To the reader: each result here is what a machine-learned model estimates the named functional would give, not a calculation or measurement. Some random noise has been added.

The ML-predicted hybrid DFT (HSE06) data give the binding energy of the complex for neutral defects (energy released on pairing) for a vacancy of Al next to interstitial Zn in rhombohedral LaAlO3 (R-3c) as 9.91 eV.
The entry for C in an interstitial position adjacent to F in an interstitial position in molybdenite (MoS2) (No. 194) records the ML-predicted hybrid DFT (HSE06) binding energy (positive if they attract) (between neutral defects) as 0.58 eV.
Going by ML-predicted hybrid DFT (HSE06), the pair binding energy (neutral defects, energy cost of separating the pair) for the vacancy–Cr complex (V_O–Cr_Ge) in rutile germanium(IV) oxide should be 1.5 eV.
For a defect pair of a F substitutional on As and a Se substitutional on As in CuAu-I ordered In₀.₅Ga₀.₅As (#115, alloy with ordered site occupancy), the E_bind (isolated defects minus complex) for neutral pair from neutral constituents at the ML-predicted hybrid DFT (HSE06) level of theory is 0.13 eV.
Method: ML-predicted hybrid DFT (HSE06); property: binding energy (positive if they attract) (between neutral defects); structure: Sb incorporated on the O sublattice neighboring Br incorporated on the O sublattice (Sb_O–Br_O) in HfSiO₄ (I4₁/amd, #141); value: about 3.2 eV.
The ML-predicted hybrid DFT (HSE06) prediction for the E_bind for neutral pair from neutral constituents (energy cost of separating the pair) of the Sb_Se-Au_Zn associate in ZnSe is 1.1 eV.
Question: For the oxygen–titanium complex (O$_\text{i}$–Ti$_\text{i}$) in zinc(II) oxide, what is the binding energy (positive if they attract) (between neutral defects) in ML-predicted hybrid DFT (HSE06)? Answer: 4.5 eV.
ML-predicted hybrid DFT (HSE06) association energy for neutral pair from neutral constituents (positive if bound) for a defect pair of a chromium interstitial defect and a sulfur atom occupying an oxygen lattice site in m-HfO2: 0.6 eV.
For a system consisting of the Te-Ru pair (Te(Sb)–Ru(i)) in zinc-blende gallium antimonide, the ML-predicted hybrid DFT (HSE06) E_bind (neutral defects, positive means attraction) is 0.5 eV.
Applied to Al on Si's site next to Al on Si's site in α-quartz SiO2 (P3221), ML-predicted hybrid DFT (HSE06) gives the complex binding energy (isolated defects minus complex) for neutral pair from neutral constituents as 0.8 eV.
